Formula & Space group & Method & Mean phonon frequency [cm-1] \\
\hline
orthorhombic C$_3$Ni$_2$Sc$_3$ & Cmcm & ML-r2SCAN & 342 \\